Estimated by a model fitted to DFT

With ML-estimated HSE06, we obtain for a single Ge atom replacing Zr adjacent to a single Zn atom replacing Zr in monoclinic ZrO2 a pair binding energy at total charge +2 of 0.39 eV.
Calculations on Ge on Si's site next to interstitial vanadium (V, which isn't a vacancy) in diamond cubic Si (Fd-3m) with ML-predicted HSE yield a pair binding energy (neutral pair from neutral constituents, positive = bound) of 0.03 eV.
With estimated HSE06, we obtain for the first-neighbour pair formed by S on the P sublattice and a single Ga vacancy in zinc-blende GaP a binding energy at E_F = the valence band's top of 0.59 eV.
With ML-predicted HSE06, we obtain for S occupying one C site paired with the Na interstitial at nearest-neighbour distance in 4H-SiC a binding energy (positive if they attract) (S_C(+1) + Na_i(+1) → S_C–Na_i(+2)) of -0.25 eV.
With ML-predicted HSE06, we obtain for a complex of copper substituting for gallium and magnesium substituting for gallium in zinc-blende GaAs a binding energy (positive if they attract) (Cu_Ga(-2) + Mg_Ga(-1) → Cu_Ga–Mg_Ga(-3)) of -0.55 eV.
With ML-HSE06, we obtain for Be on the Ga site paired with an extra, interstitial F atom in beta-Ga2O3 (C2/m) a binding energy associated with Be_Ga(0) + F_i(0) → Be_Ga–F_i(0) of 0.99 eV.
With ML-HSE06, we obtain for Nb on Si's site next to interstitial H in α-quartz SiO2 (P3221) a binding energy at E_F = mid-gap of 0.12 eV.
Calculations on Sn on Si's site next to interstitial H in beta-Si3N4 with surrogate HSE06 yield a binding energy (positive if they attract) (Sn_Si(0) + H_i(+1) → Sn_Si–H_i(+1)) of 0.1 eV.
Calculations on the Mn_Zn-Y_Zn pair in crystalline InGaZnO4, with Ga and Zn ordered in rows with surrogate HSE06 yield a defect-pair binding energy for Mn_Zn(+2) + Y_Zn(+1) → Mn_Zn–Y_Zn(+3) of -0.48 eV.
With estimated HSE06, we obtain for Cl in place of one S atom paired with Ti in place of one Zn atom in cubic ZnS a binding energy evaluated at mid-gap of -0.03 eV.
With surrogate HSE06, we obtain for the La_Al-Y_Al pair in 2H-AlN a complex binding energy for total charge 0 of -0.04 eV.
Calculations on Mo at an In site beside an I atom occupying an As site in CuAu-I ordered InGaAs2 (an ordered alloy) with estimated HSE06 yield a binding energy at E_F = the valence band's top of -0.36 eV.
With estimated HSE06, we obtain for a Mg_Ca substitution next to interstitial chlorine in fluorite CaF2 a binding energy (positive if they attract) (Fermi level at the conduction band's bottom) of 0.35 eV.
Calculations on the Ge_Be substitutional defect with interstitial H as its nearest neighbour in wurtzite BeO with ML-predicted HSE06 yield a pair binding energy at total charge +1 of 2.52 eV.
With estimated HSE06, we obtain for a complex of an I_O substitution and Sr in place of one Hf atom in polar orthorhombic HfO2 a binding energy, neutral complex from neutral partners of 5.17 eV.
Calculations on La occupying one Ga site paired with one N atom in an interstitial position at nearest-neighbour distance in wurtzite GaN (P63mc) with ML-HSE06 yield a binding energy (positive if they attract) (La_Ga(0) + N_i(-1) → La_Ga–N_i(-1)) of 0.38 eV.
With ML-HSE06, we obtain for Sc on the Sn site beside Ga on the Sn site in cassiterite (SnO2) a pair binding energy for a Fermi level at mid-gap of -0.21 eV.
Calculations on Ta substituting for B with K substituting for B as its nearest neighbour in h-BN with surrogate HSE06 yield a binding energy when E_F lies at the valence band's top of -0.01 eV.
With ML-predicted HSE06, we obtain for the C_O-C_Sc complex in cubic Sc2O3 (Ia-3) a binding energy of the neutral pair of 4.75 eV.
With ML-estimated HSE06, we obtain for the Sr_Hf-Ti_Zr pair in HfZrO4 (Pc) (an ordered alloy) an association energy for Sr_Hf(-2) + Ti_Zr(0) → Sr_Hf–Ti_Zr(-2) of 0.32 eV.
Calculations on Al replacing a Si atom next to substitutional Na on the Si sublattice in zircon, ZrSiO4 with estimated HSE06 yield an equilibrium binding energy at the valence band's top of 0.58 eV.
Calculations on substitutional N on the C sublattice paired with interstitial Fe in diamond with ML-estimated HSE06 yield a charge-conserving binding energy for N_C(+1) + Fe_i(+1) → N_C–Fe_i(+2) of -0.47 eV.
With ML-estimated HSE06, we obtain for Be substituting for Y next to In in place of one Y atom in C-type Y2O3 a binding energy of the pair in charge state 0 of 0.33 eV.
Calculations on the nearest-neighbour pair of the Al-on-Si substitution and an extra Li atom between lattice sites in Si2N2O (Cmc21) with ML-HSE06 yield a binding energy (positive if they attract) (Al_Si(-1) + Li_i(+1) → Al_Si–Li_i(0)) of 1.03 eV.
With ML-predicted HSE06, we obtain for the Si_In-K_i pair in bixbyite In2O3 an energy gain upon Si_In(+1) + K_i(+1) → Si_In–K_i(+2) of 0.1 eV.
Calculations on a complex of Pd substituting for Ge and F at an interstitial site at nearest-neighbour separation in Ge-I with ML-predicted HSE06 yield a Fermi-level-dependent binding energy at mid-gap of 0.51 eV.
With estimated HSE06, we obtain for Sn substituting for La paired with interstitial O in A-La2O3 a reaction energy gain for Sn_La(+1) + O_i(+2) → Sn_La–O_i(+3) of -0.05 eV.
With estimated HSE06, we obtain for a nearest-neighbor pair of a Mo_Ge substitution and a Be_Ge substitution in quartz-type GeO2 a fixed-charge binding energy for Be_Ge(-1) + Mo_Ge(+2) → Be_Ge–Mo_Ge(+1) of 2.09 eV.
With estimated HSE06, we obtain for a complex of arsenic on the aluminum site and tin on the aluminum site in α-Al2O3 a binding energy (positive if they attract) (As_Al(+2) + Sn_Al(+1) → As_Al–Sn_Al(+3)) of -0.87 eV.
With estimated HSE06, we obtain for a complex of the Ca_Ti substitutional defect and Sb occupying one Ti site at nearest-neighbour separation in rutile TiO2 an energy lowering upon pairing, Ca_Ti(0) + Sb_Ti(+1) → Ca_Ti–Sb_Ti(+1) of 0.12 eV.
Calculations on one As atom in place of a host Sn atom with the Al_Sn substitutional defect as its nearest neighbour in litharge-type SnO with ML-predicted HSE06 yield an equilibrium binding energy at the conduction band's bottom of 0.08 eV.